# Learned estimates of DFT results for real and hypothetical materials

| crystal | symmetry | theory | effective mass of holes [mₑ] |
|---|---|---|---|
| Rb₁₅NbH₁₂I₃Br₃ | P2₁/c | ML-r2SCAN+rVV10 | 27.1 |